Properties predicted by machine learning (not first-principles results):

ML-r²SCAN with HSE06 band edges run on YF3 (space group P63/m), interstitial H (remark: further charges may be stable) finished: transition level above valence band (+1/0) = 6.74 eV
ML-r²SCAN with HSE06 band edges run on OZn (space group No. 186), Mo-on-Zn substitution (remark: further charges may be stable) finished: transition level above valence band (+1/0) = 2.55 eV
ML-HSE06 hybrid DFT run on BaPdSe (space group No. 63), Pd-on-Se antisite (remark: further charges may be stable) finished: transition level above valence band (+1/0) = 0.14 eV
ML-HSE06 hybrid DFT run on BeCN2 (space group No. 33), native Be interstitial (remark: further charges may be stable) finished: transition level above valence band (+1/0) = 3.83 eV
ML-HSE06 hybrid DFT run on AlCoFeGe2O9Zn (space group No. 9), vacant O site (remark: further charges may be stable) finished: transition level above valence band (+1/0) = 1.34 eV
ML-HSE06 hybrid DFT run on Zn4O(AsO4)2 (space group P21/c), H on O's site (remark: further charges may be stable) finished: transition level above valence band (+1/0) = 3.63 eV
ML-r²SCAN with HSE06 band edges run on ScAlCO (space group P63mc), N on C's site (remark: further charges may be stable) finished: transition level above valence band (+1/0) = 2.13 eV
ML-r²SCAN+rVV10 with HSE06 band edges run on AlAs2Ga (space group No. 122), As-on-Ga antisite (remark: further charges may be stable) finished: transition level above valence band (+1/0) = 0.91 eV
ML-r²SCAN with HSE06 band edges run on La4ZnSi2NiO12 (space group Cc), interstitial Ni (remark: further charges may be stable) finished: transition level above valence band (+1/0) = 3.04 eV
ML-HSE06 hybrid DFT run on AgCuCdSiS4 (space group I-4), Mg on Cu's site (remark: further charges may be stable) finished: transition level above valence band (+1/0) = 2.10 eV
ML-HSE06 hybrid DFT run on Mg2InAsTe2 (space group Cmc21), Se on As's site (remark: further charges may be stable) finished: transition level above valence band (+1/0) = 1.94 eV
ML-r²SCAN with HSE06 band edges run on CuNb2O6 (space group P-1), interstitial O (remark: further charges may be stable) finished: transition level above valence band (+1/0) = 1.32 eV
ML-DD-RSH-CAM run on SrSi7P10 (space group P1), Li on Sr's site (remark: further charges may be stable) finished: transition level above valence band (+1/0) = 0.24 eV
ML-HSE06 hybrid DFT run on InMoNbO7 (space group No. 11), N-on-O substitution (remark: further charges may be stable) finished: transition level above valence band (+1/0) = 1.29 eV
ML-DD-RSH-CAM run on AgAlCd2O4 (space group No. 121), N-on-O substitution (remark: further charges may be stable) finished: transition level above valence band (+1/0) = 0.71 eV
ML-HSE06 hybrid DFT run on Mg3ZnO4 (space group Cm), N on O's site (remark: further charges may be stable) finished: transition level above valence band (+1/0) = 0.75 eV